Values estimated by a neural network

We ran ML-r²SCAN on AlInBeSiS6 (space group P3_1, no. 144) and found that its highest longitudinal piezoelectric charge constant d is 4.1 pC/N.
We ran ML-r²SCAN on LiY5S8 (space group I-4, no. 82) and found that its highest longitudinal piezoelectric charge constant d is 11.0 pC/N.